# Approximate values from a learned model for real and hypothetical materials (not simulated directly)

With ML-DFT-r2SCAN, we obtain for the interface between crystalline IrRu and a-ZrO₂ (remark: a learned potential made the glass) a rigid work of separation of 1.6 J/m2.
With ML-r2SCAN with HSE06 band edges, we obtain for a Cl atom occupying a S lattice site in calcium zirconium sulfide (CaZrS₃) (Pnma, No. 62) (growth conditions giving the lowest defect formation energy) (remark: further charges may be stable) a formation energy with the Fermi level at midgap of -0.2 eV.
Calculations on Ca2Y2ZnBiAu6 (P1) with ML-DFT-r2SCAN yield a predicted bandgap of 0.0 eV.
With ML-DFT-r2SCAN, we obtain for TiCaHf₆ (P6̄m2, No. 187) a B_0 of 85 GPa.
With ML-rev-vdW-DF2, we obtain for Tl₂CsSeF (Cc, No. 9) a predicted bandgap of 1.2 eV.
With ML-DFT-r2SCAN, we obtain for Ga₂Ba₆N₆HI (Pm, No. 6) a high-frequency dielectric constant of 5.7.
Calculations on S₁₇H₁₁O₃ (P1̄, No. 2) with ML-r2SCAN+rVV10 yield a m_h* of 8 m_e.
With ML-DFT-r2SCAN, we obtain for the (021) surface plane of Be₄Ir₅Y₂ (Fmmm, No. 69) a surface formation energy of 2.0 J/m2.
Calculations on I4/mcm Ni₂B(101) deposited on I4/mcm Ta₂B(001) with ML-r2SCAN+rVV10 (remark: this method failed a lab check) yield a work of interfacial separation of 5.5 J/m2.
With ML-DFT-r2SCAN, we obtain for lanthanum indate (LaInO₃) (R3m, No. 160) a high-frequency dielectric constant of 4.4.
With ML-r2SCAN+rVV10, we obtain for HfUSrS₆ (P3̄1c, No. 163) a m_h* of 1.7 m_e.
Calculations on Ni₂₀Mo₄Nb₃Li₃ (Immm, No. 71) with ML-DFT-r2SCAN yield a predicted bandgap of 0.0 eV.
With ML-DD-RSH-CAM, we obtain for the H vacancy in MgCsH₃ (Pnma, No. 62) (remark: further charges may be stable) a trap level E_t − E_v (0/-) of 4.8 eV.
Calculations on the neutral Al vacancy in copper aluminum ditelluride (CuAlTe₂) (P2₁/c, No. 14) (Al-rich conditions) with ML-r2SCAN+rVV10 yield an E_f of 2.2 eV.
With an ML model of the study of adsorption in HSE06+D4 (starting from r2SCAN's structures), we obtain for the (0001) surface plane of Ni₆Co₂VSi₂ (R3̄, No. 148) a H adsorption energy (HSE06+D4) of -0.7 eV.
Calculations on amorphous germanium-silicon-tellurium-selenium (5 at.% Ge, 14 at.% Si, 21 at.% Te and 60 at.% Se) with ML-r2SCAN with HSE06's shift (remark: a learned potential made the glass; this method failed a lab check) yield a predicted Tauc band gap of 1.2 eV.
Calculations on the (303̄1) surface plane of Zn₅Ba (P6/mmm, No. 191) with ML-DFT-r2SCAN yield a work function φ of 3.0 eV.
Calculations on the junction between GaAs₁₋ₓSbₓ (x = 0.75) and InₓGa₁₋ₓP (x = 0.875), (001) orientation, at the in-plane lattice constant of AlAs₀.₉₃₇₅P₀.₀₆₂₅ with ML-HSE06+SOC (remark: this method failed a lab check) yield a valence-band offset (GaAs₀.₂₅Sb₀.₇₅ minus In₀.₈₇₅Ga₀.₁₂₅P) of 1.2 eV.
Calculations on the interface between ScNi₂Ga and Ge(111) with ML-DFT-r2SCAN yield an interface energy E_int of -0.1 J/m2.
Calculations on SnCa₂MnF₈ (Cmmm, No. 65) with ML-DFT-HSE06 yield a predicted bandgap of 4.5 eV.
Calculations on the (S_Te + Te_S) defect complex in Mg₅Te₄S (Immm, No. 71) (charge: 0) with ML-DFT-r2SCAN yield an antisite pair formation energy (nearby sites) of -0.2 eV.
Calculations on NiCo₂Fe₄InTi₄ (Cm, No. 8) with ML-DFT-r2SCAN yield a bulk resistivity at room temperature of 44 μΩ-cm.
With ML-DFT-r2SCAN, we obtain for Ti3B2P (P63/mmc) a predicted bandgap of 0.0 eV.
Calculations on Sn₄Zn₄Mg₂Ba₇O₂₁ (C2/m, No. 12) with ML-DFT-r2SCAN yield an electronic part of the relative permittivity at the r²SCAN level of 4.0.
With ML-r2SCAN+rVV10 with HSE06 band edges, we obtain for P6₃/mmc Ti₂GaN(0001)/Fm3̄m MgO(100), lattice match 2 (remark: this method failed a lab check) a Schottky barrier Φ_n of 2.6 eV.
With an ML model of the study of adsorption in HSE06 (starting from r2SCAN's structures), we obtain for the (0001) surface of Zr2SnC (P63/mmc) a HSE06-calculated hydrogen adsorption energy ΔE_H of -1.6 eV.
With ML-r2SCAN and r2SCAN+rVV10, we obtain for Cs2LiYBr6 (Fm-3m) a total (electronic + ionic) dielectric constant of 8.
With an ML model of a learned potential, we obtain for a-Si₂₃.₁Al₇.₄Ti₃.₂Mg₁.₄O₆₅ a mass density of 2.3 g/cc.
Calculations on NbAgP₂Se₆ (2L) with ML-r2SCAN+rVV10 (remark: this method failed a lab check) yield an interlayer separation energy of 0.27 J/m2.
Calculations on the interface between Ta₃B₄ and AlGaN₂(0001) with ML-r2SCAN with HSE06 band edges (remark: this method failed a lab check) yield a Schottky barrier Φ_n of 2.3 eV.
Calculations on the HfN(100)/1L-HfS₂ contact with ML-r2SCAN+rVV10 yield an unrelaxed W_sep of 2.0 J/m2.
With ML-DFT-r2SCAN, we obtain for the interface between WB and GaP(001) an interface energy E_int of 1.9 J/m2.